Rough figures, taken from calculations and perturbed at random

approximate HSE06 run on SiC in P63mc, S migration by the vacancy mechanism, 4H, on Si's site, paired with a vacancy of Si, charge -2 finished: rate-limiting migration barrier (within the (0 0 1) plane) = 5.04 eV
approximate HSE06 run on YF3, Ta atom at an interstitial site in charge state +5, orthorhombic (remark: The lowest form's or the saddle's largest moves, in the smaller cell and then in HSE06, add up to over 0.8 Å, so HSE06's value is less sure) finished: activation energy for migration (along [0 1 0]) = 1.94 eV
approximate r2SCAN run on ZrO2, Au atom at an interstitial site carrying total charge -1, monoclinic (remark: The r2SCAN search in 96 sites also met a path whose top is at only about 1.3 eV) finished: activation energy for migration (within the (1 0 0) plane) = 1.89 eV
approximate HSE06 run on α-Al2O3, vacancy-mediated Sn_Al (V_Al partner) carrying total charge -2 (remark: 1 of the search's elastic bands or relaxations gave no result, which could hide a lower path) finished: migration enthalpy (within the (0 0 1) plane) = 2.03 eV
approximate r2SCAN run on W in Im-3m, C_int, bcc finished: migration barrier (in all three dimensions) = 2.09 eV
approximate r2SCAN run on Ge, mobile interstitial W with charge +1, diamond-cubic, unpaired electrons: 1 (remark: The search reached its limit of time before it had tried every likely hop, so a lower path is likelier than usual; If the spin changes on the way, to 3 unpaired electrons, the barrier in r2SCAN in the smaller cell could be as low as 0.66 eV) finished: long-range migration barrier (in all three dimensions) = 0.75 eV
approximate r2SCAN run on HfSiO4, interstitially diffusing Ta in the +2 charge state, zircon-type, unpaired electrons: 1 finished: rate-limiting migration barrier (along [0 0 1]) = 0.16 eV
approximate r2SCAN run on bixbyite In2O3, +3 state of B_i finished: long-range migration barrier (in all three dimensions) = 1.42 eV
approximate r2SCAN run on BAs, Cu_int carrying total charge +1, zinc-blende finished: kinetic barrier to long-range diffusion (in all three dimensions) = 1.3 eV
approximate r2SCAN run on BN in P63/mmc, O_N–V_N complex carrying total charge +2, hexagonal (remark: The guest and the vacancy have formal charges of one sign, so they may repel, and be kept together only by the definition; At the highest saddle the closed shell isn't the lowest electronic state) finished: activation energy for migration (within the (0 0 1) plane) = 5.57 eV